Output of a DFT surrogate for known or invented materials (not calculations):

[ML-r²SCAN+rVV10] orthorhombic ordered AsTe0.5S2.5 (space group Cmcm, no. 63), (100) surface: ionization potential = 5.58 eV
[ML-DFT-HSE06] Na2SrI2Br2 (space group C2/m): estimated band-gap energy = 4.92 eV
[ML-DFT-r2SCAN] TiCo2Ga/BP(110) metal-semiconductor junction: interfacial energy = 1.81 J m-2
[ML-DFT-r2SCAN] rhombohedral GaLaBa (space group R-3m, no. 166): unscreened plasma frequency = 1.08 eV